Compound & Symmetry & Method & Remark & Result \\
\hline
amorphous (SiO2)0.561(B2O3)0.223(Al2O3)0.216 & - & ML-r²SCAN with HSE06's shift & a learned potential made the glass; this method failed a lab check & predicted Tauc-plot optical bandgap 6.99 eV \\
MnB3(10-110) slab & R-3m, no. 166 & ML-PBEsol & - & work function 5.03 eV \\